Estimates for ideal, clean interfaces

the hexagonal barium nickelate (10-10)/antifluorite lithium oxide (111) interface was studied in estimated r2SCAN+rVV10, where its work of separation equals 0.7 J/m².

the trigonal silver subfluoride (10-10)/orthorhombic chrome carbide (100) interface was studied in estimated r2SCAN+rVV10, where its work of separation equals 2.77 J/m².

Within estimated r2SCAN+rVV10, the tetragonal dihafnium silicide (001)/cubic TaIr3(111) interface is found to have a work of separation of 5.1 J/m².

Within estimated r2SCAN+rVV10, the rhombohedral indium borate (10-14)/rhombohedral magnesium carbonate (10-14) interface is found to have a work of separation of 1.69 J/m².

P63/mmc PtSb(10-10) on Pm-3m ScPt(110) was studied in estimated r2SCAN+rVV10, where its work of separation equals 2.19 J/m².

R-3m LiPb(10-11) on P63/mmc Tc(10-11) was studied in estimated r2SCAN+rVV10, where its work of separation equals 2.52 J/m².

Fddd TiGe2(010) on I4/mmm MoSi2(110) was studied in estimated r2SCAN+rVV10, where its work of separation equals 2.52 J/m².

Within estimated r2SCAN+rVV10, Pm-3n W(110) on P3121 GeO2(10-11) (remark: this method failed a lab check: work of separation) is found to have a work of separation of 3.15 J/m².